Properties predicted by machine learning for known or invented materials

the 1L-BiOCl/TaN(110) interface was studied in ML-r2SCAN+rVV10, where its unrelaxed work of separation W_sep equals 2.50 J m⁻².

Within ML-r2SCAN+rVV10, monolayer BiOBr on WSi2(110) is found to have an unrelaxed work of separation W_sep of 0.51 J m⁻².

Within ML-r2SCAN+rVV10, monolayer Bi2Te3 on Ni(100) is found to have an unrelaxed work of separation W_sep of 2.80 J m⁻².

the 1L-SnO/ZrSiS interface was studied in ML-r2SCAN+rVV10, where its unrelaxed work of separation W_sep equals 0.26 J m⁻².

the 1L-MoSi2N4/IrO2(110) interface was studied in ML-r2SCAN+rVV10, where its unrelaxed work of separation W_sep equals 0.51 J m⁻².

the 1L-WSSe (S side down)/Pd(100) interface was studied in ML-r2SCAN+rVV10, where its unrelaxed work of separation W_sep equals 1.50 J m⁻².

Within ML-r2SCAN+rVV10, the 1L-BiOI/Ga(010) interface is found to have an unrelaxed work of separation W_sep of 0.26 J m⁻².

monolayer MoSe2 on TiS2 was studied in ML-r2SCAN+rVV10, where its unrelaxed work of separation W_sep equals 0.31 J m⁻².

monolayer InSe on Pt(111) was studied in ML-r2SCAN+rVV10, where its unrelaxed work of separation W_sep equals 0.88 J m⁻².

Within ML-r2SCAN+rVV10, monolayer BiOI on 1T-TaSe2 is found to have an unrelaxed work of separation W_sep of 0.24 J m⁻².

the 1L-SnS2/Al(111) interface was studied in ML-r2SCAN+rVV10, where its unrelaxed work of separation W_sep equals 6.66 J m⁻².

Within ML-r2SCAN+rVV10, monolayer Bi2Se3 on As(0001) is found to have an unrelaxed work of separation W_sep of 0.28 J m⁻².

Within ML-r2SCAN+rVV10, monolayer GeS on Ir(100) is found to have an unrelaxed work of separation W_sep of 3.47 J m⁻².

Within ML-r2SCAN+rVV10, the 1L-WSSe (Se side down)/Cu3Au(111) interface is found to have an unrelaxed work of separation W_sep of 0.65 J m⁻².

Within ML-r2SCAN+rVV10, the 1L-PdSe2/Mg(0001) interface is found to have an unrelaxed work of separation W_sep of 3.45 J m⁻².

Within ML-r2SCAN+rVV10, the 1L-SnO/Re(0001) interface is found to have an unrelaxed work of separation W_sep of 1.65 J m⁻².

Within ML-r2SCAN+rVV10, the 1L-InSe/Cu(111) interface is found to have an unrelaxed work of separation W_sep of 0.76 J m⁻².

the 1L-Bi2Te3/Mo(100) interface was studied in ML-r2SCAN+rVV10, where its unrelaxed work of separation W_sep equals 3.90 J m⁻².

the 1L-α-In2Se3 (tetrahedral In down)/Sb(01-12) interface was studied in ML-r2SCAN+rVV10, where its unrelaxed work of separation W_sep equals 0.28 J m⁻².

Within ML-r2SCAN+rVV10, the 1L-GeS/Re(0001) interface is found to have an unrelaxed work of separation W_sep of 2.74 J m⁻².

the 1L-MoS2/Bi(0001) interface was studied in ML-r2SCAN+rVV10, where its unrelaxed work of separation W_sep equals 0.30 J m⁻².

monolayer WSe2 on Pt(110) was studied in ML-r2SCAN+rVV10, where its unrelaxed work of separation W_sep equals 1.38 J m⁻².

Within ML-r2SCAN+rVV10, the 1L-h-BN/VSe2 interface is found to have an unrelaxed work of separation W_sep of 0.28 J m⁻².

monolayer phosphorene on Td-MoTe2 was studied in ML-r2SCAN+rVV10, where its unrelaxed work of separation W_sep equals 0.30 J m⁻².

Within ML-r2SCAN+rVV10, the 1L-arsenene/Cu(110) interface is found to have an unrelaxed work of separation W_sep of 1.26 J m⁻².

Within ML-r2SCAN+rVV10, monolayer TiS3 on Cu3Au(111) is found to have an unrelaxed work of separation W_sep of 1.04 J m⁻².

the 1L-MoSSe (S side down)/Al(110) interface was studied in ML-r2SCAN+rVV10, where its unrelaxed work of separation W_sep equals 0.75 J m⁻².

the 1L-BiOI/Rh(111) interface was studied in ML-r2SCAN+rVV10, where its unrelaxed work of separation W_sep equals 0.82 J m⁻².

Within ML-r2SCAN+rVV10, monolayer HfS2 on VN(100) is found to have an unrelaxed work of separation W_sep of 0.75 J m⁻².

the 1L-HfSe2/Ni(111) interface was studied in ML-r2SCAN+rVV10, where its unrelaxed work of separation W_sep equals 1.13 J m⁻².

the 1L-PtS2/NbSe2 interface was studied in ML-r2SCAN+rVV10, where its unrelaxed work of separation W_sep equals 0.31 J m⁻².